The numbers that follow are not calculations or measurements: all are machine-learned estimates of what the specified method would give. Some random noise has been added.

For the interface segregation energy (referenced to the dopant inside the semiconductor, negative if the best interface site attracts it) for Pd at an interstitial site at the plane of contact between iridium oxide (rutile type) and silicon(110) (remark: an idealized interface), the surrogate r2SCAN value is -1.23 eV.
At the surrogate HSE06 level, the complex binding energy for neutral defects (energy released on pairing) for a lithium–hydrogen defect pair (Li_Ge–H_Ge) in zinc-blende SiGe (F4̄3m, ordered alloy structure) is 2.2 eV.
The entry for palladium at the silicon position neighboring the hydrogen interstitial in zinc-blende Si0.5Ge0.5 (chemically ordered alloy) records the surrogate HSE06 pair binding energy (isolated defects minus complex) for neutral pair from neutral constituents as about 1.7 eV.
In the surrogate HSE06 description of a pair made of interstitial Hf and interstitial Mn (Hf_i–Mn_i) in diamond-cubic Ge, the binding energy E_b (positive = bound) for neutral defects is 2.0 eV.
If surrogate r2SCAN+rVV10 is used for lead(111)/magnesium oxide (110) (rock salt type) with 2.7 atoms of C per square nanometre between film and substrate (remark: this method failed a lab check: a work of adhesion's change between two substrates), the resulting impurity-modified work of separation is about 0.80 J/m2.
In the case of the molybdenum/silicon(110) interface with the N_i defect (remark: an idealized interface), the bulk-to-interface transfer energy (dopant energy at the best interface site minus that in the semiconductor) from surrogate r2SCAN is -2.0 eV.
Going by surrogate r2SCAN, the bulk-to-interface segregation energy for As on the Si sublattice located at the silicon(110)/HfOs boundary (remark: an idealized interface) should be -0.9 eV.
Turning to interstitial Hf at the interface of silicon(100) with an overlayer of a-Sc₀.₈Y₀.₂O₁.₅ (remark: an idealized interface; a learned potential made the glass), the surrogate r2SCAN interfacial segregation energy (energy at the preferred interface site, taking the semiconductor interior as zero) amounts to -2.53 eV.
The Eb for neutral pair from neutral constituents (energy released on pairing) obtained with surrogate HSE06 for Co on B's site next to Mg on B's site in cubic BAs (F-43m) is about 0.7 eV.
The entry for the Ni interstitial at the boundary between SiGe(110) and a film of iridium (fcc) (remark: an idealized interface) records the surrogate r2SCAN segregation energy per atom (most stable interface position minus a position inside the semiconductor) as -1.6 eV.
For the binding energy E_b (neutral pair from neutral constituents, positive if bound) of Re substituting for La next to Na at an interstitial site in hexagonal lanthanum sesquioxide, surrogate HSE06 yields 1.6 eV.
What does surrogate r2SCAN+rVV10 give for the relaxed work of separation of cerium(111) on Sr-ended strontium hafnate (101) (orthorhombic perovskite type) with 1.1e15 atoms/cm² of F trapped beneath the film (remark: this method failed a lab check: a work of adhesion's change between two substrates)? about 1.4 J/m2.
